{"formula": "BeB9N", "sg": "R-3m", "xc": "ML-r2SCAN", "cohesive energy [eV/atom]": 6.11}
{"formula": "B2Ge3N4", "sg": "P1", "xc": "ML-r2SCAN", "cohesive energy [eV/atom]": 5.41}
{"formula": "Al2Cu10Ni14Pd4Rh7", "sg": "I4mm", "xc": "ML-r2SCAN", "cohesive energy [eV/atom]": 4.59}
{"formula": "Sc3InO (scandium indium oxide)", "sg": "Cm", "xc": "ML-r2SCAN", "cohesive energy [eV/atom]": 5.02}
{"formula": "Ca2MnTi3O9", "sg": "P-3", "xc": "ML-r2SCAN", "cohesive energy [eV/atom]": 6.34}
{"formula": "Mo3RuB7", "sg": "Cmcm", "xc": "ML-r2SCAN", "cohesive energy [eV/atom]": 6.43}
{"formula": "AcPd2As2", "sg": "I4/mmm", "xc": "ML-r2SCAN", "cohesive energy [eV/atom]": 4.49}
{"formula": "Ca-Nb compound CaNb", "sg": "P4/nmm", "xc": "ML-r2SCAN", "cohesive energy [eV/atom]": 4.06}